ML-r2SCAN+rVV10 with HSE06 band edges gives selenium-site fluorine (FSe) in CdSe (cadmium(II) selenide) in F-43m (remark: further charges may be stable) a (1-/0) charge transition level above the VBM of 1.57 eV.